Machine-learning estimates, not calculations

When a complex of substitutional In on the Al sublattice and Li substituting for Al in alpha-Al2O3 (R-3c) is calculated with ML-estimated HSE06, the binding energy (positive if they attract) (In_Al(0) + Li_Al(+1) → In_Al–Li_Al(+1)) is 0.25 eV.
We ran estimated HSE06 on a C atom at an interstitial site beside substitutional Re on the Si sublattice in alpha-quartz SiO2 (P3221) (remark: shallow levels aren't counted) and found that its +4/+2 level relative to the VBM is 0.51 eV.
When the Si_Hf-Mn_i pair in polar orthorhombic HfO2 is calculated with ML-predicted HSE06, the binding energy (positive if they attract) (Si_Hf(0) + Mn_i(0) → Si_Hf–Mn_i(0)) is 1.2 eV.
When a complex of a Li_Zn substitution and a Lu_Zn substitution in wurtzite ZnO (P63mc) is calculated with surrogate HSE06, the reaction energy gain for Li_Zn(-1) + Lu_Zn(+1) → Li_Zn–Lu_Zn(0) is 0.6 eV.
When Y substituting for Al beside Al substituting for N in wurtzite AlN (P63mc) is calculated with ML-predicted HSE06 (remark: shallow levels aren't counted), the thermodynamic -1/-2 level above the valence band is 4.76 eV.
When a complex of the W_Ga substitutional defect and a single Fe atom replacing Ga at nearest-neighbour separation in zinc-blende GaSb (F-43m) is calculated with surrogate HSE06 (remark: shallow levels aren't counted), the thermodynamic 0/-1 level above the valence band is 0.68 eV.
When the nearest-neighbour pair of an interstitial C atom and one Mg atom in place of a host In atom in zinc-blende InP (F-43m) is calculated with estimated HSE06, the binding energy for E_F pinned at the valence band's top is 1.2 eV.
When the V_Ga-C_i complex in wurtzite GaN is calculated with estimated HSE06 (remark: shallow levels aren't counted), the +2/+1 ionization level above the VBM is 0.38 eV.
When vanadium replacing Si next to Ga replacing Si in 4H-SiC is calculated with ML-predicted HSE06, the binding energy of the complex (positive means attraction) for ($\mathrm{Ga_{Si}}$-$\mathrm{vanadium_{Si}}$)[-] formed from $\mathrm{Ga_{Si}}$[-] + $\mathrm{vanadium_{Si}}$[0] is 0.13 eV.
When sodium substituting for copper paired with a cobalt atom at an interstitial site in cuprite Cu2O is calculated with surrogate HSE06, the binding energy evaluated at the valence band's top is 0.26 eV.
When the Sb_Si-V_O complex in Si2N2O (Cmc21) is calculated with ML-HSE06, the pair binding energy for a Fermi level at mid-gap is 2.09 eV.
When Ti substituting for Ga immediately neighbouring Ga at an interstitial site in β-Ga2O3 is calculated with estimated HSE06, the binding energy at E_F = mid-gap is -0.92 eV.
We ran ML-HSE06 on Al on Y's site next to C on O's site in cubic Y2O3 (remark: shallow levels aren't counted) and found that its +1/0 charge-state transition energy above the VBM is 3.51 eV.
When Zr in interstitial configuration with charge +4 in silicon is calculated with ML-predicted r2SCAN, the migration enthalpy is 1.74 eV.
When a Fe_B substitution paired with an extra, interstitial F atom in c-BN is calculated with ML-HSE06, the fixed-charge binding energy (q = +1) is 1.45 eV.
When Ba substituting for Zr next to In in place of one Zr atom in zircon, ZrSiO4 is calculated with ML-predicted HSE06, the binding energy (positive if they attract) (between neutral defects) is 0.64 eV.
We ran ML-estimated HSE06 on the nearest-neighbour pair of Se occupying one O site and an extra F atom between lattice sites in hexagonal La2O3 (P-3m1) and found that its reaction energy gain for Se_O(+4) + F_i(+1) → Se_O–F_i(+5) is 1.92 eV.
When the Hf_In-Mg_In complex in InGaZnO4 (P2/m) (an ordered alloy) is calculated with surrogate HSE06, the reaction energy gain for Hf_In(+1) + Mg_In(0) → Hf_In–Mg_In(+1) is 0.13 eV.
When the Au_Ge-Be_i complex in SiGe, ordered as zinc blende (the real alloy is random) is calculated with ML-estimated HSE06 (remark: shallow levels aren't counted), the +1/0 level, VBM-referenced is 0.26 eV.
When the nearest-neighbour pair of the As_Hf substitutional defect and the O interstitial in HfZrO4 (Pc) (an ordered alloy) is calculated with ML-HSE06 (remark: shallow levels aren't counted), the ε(+2/+1) referenced to the valence band edge is 0.76 eV.
When H on interstitial sites in the -1 charge state in GeO2 (P3121) (α-quartz) is calculated with estimated HSE06, the activation energy for migration is 0.88 eV.
When Ga occupying one Si site next to a vacancy left by a missing N atom in β-Si3N4 is calculated with estimated HSE06, the association energy for Ga_Si(-1) + v_N(+3) → Ga_Si–v_N(+2) is 2.61 eV.
We ran ML-estimated HSE06 on the Sb_Si-Sc_Hf pair in hafnon (HfSiO4) and found that its stabilization energy of the pair in Sb_Si(-1) + Sc_Hf(-1) → Sb_Si–Sc_Hf(-2) is -0.08 eV.
When the nearest-neighbour configuration of Si occupying one Al site and one Be atom in place of a host La atom in rhombohedral LaAlO3 is calculated with surrogate HSE06 (remark: shallow levels aren't counted), the +1/0 thermodynamic level below the CBM is 4.78 eV.
We ran estimated r2SCAN on Pd on interstitial sites in the +2 charge state in Sc2O3 (Ia-3) (bixbyite) and found that its migration barrier is 1.84 eV.
We ran ML-estimated HSE06 on C at a site normally held by O and the Co_i defect on neighbouring sites in bixbyite In2O3 (Ia-3) (remark: shallow levels aren't counted) and found that its energy of the +1/0 transition above the valence band top is 2.49 eV.
When the F interstitial as a nearest neighbour of the Si-on-S substitution in zinc-blende ZnS is calculated with ML-predicted HSE06, the binding energy (positive if they attract) (Fermi level at mid-gap) is 0.77 eV.
We ran estimated HSE06 on the N_O-V_O pair, q = +3 in SrTiO3 (I4/mcm) (tetragonal) and found that its migration barrier is 1.09 eV.
When a complex of substitutional In on the Zr site and substitutional Li on the Zr site at nearest-neighbour separation in monoclinic ZrO2 is calculated with ML-HSE06 (remark: shallow levels aren't counted), the transition level above valence band (-2/-4) is 2.06 eV.
We ran ML-estimated HSE06 on the first-neighbour pair formed by an extra F atom between lattice sites and interstitial C in diamond-cubic Ge (Fd-3m) and found that its E_B (neutral) is 1.43 eV.
When the C-on-As substitution in the first coordination shell of the Si-on-Al substitution in zinc-blende AlAs is calculated with ML-HSE06, the binding energy, neutral complex from neutral partners is 2.61 eV.
When Lu hopping via vacancies in NiSi2 (Fm-3m) (fluorite-type, on Ni's site, paired with a vacancy of Ni) is calculated with ML-estimated r2SCAN, the rate-limiting migration barrier is 3.23 eV.